Machine-learning estimates for materials that may not exist

crystal, space group, theory, result
Sr5In4Te4S7, Imm2, ML-DFT (r2SCAN), clamped-ion permittivity ε∞ computed with the r2SCAN functional 5.94
Cs4WS5, P213, ML-r2SCANh, ε_inf 3.44
orthorhombic Al1 P1 S7 Sr3, "Pnma, No. 62", ML-hybrid DFT (HSE06), ε_inf 4.36
Tl2Au2Na2TaVTe8, P21, ML-DFT (r2SCAN), clamped-ion permittivity ε∞ computed with the r2SCAN functional 9.8
tetragonal copper molybdenum selenide (Cu2MoSe4), "I-42m, No. 121", ML-hybrid DFT (HSE06), ε_inf 7.50
rhombohedral zinc hafnium fluoride (ZnHfF6), "R-3, No. 148", ML-hybrid DFT (HSE06), ε_inf 2.11
triclinic Al7 Rb7 Rh2 S3 Te14, "P-1, No. 2", ML-hybrid DFT (HSE06), ε_inf 5.21
BaZn2S3, P3m1, ML-DFT (r2SCAN), clamped-ion permittivity ε∞ computed with the r2SCAN functional 5.40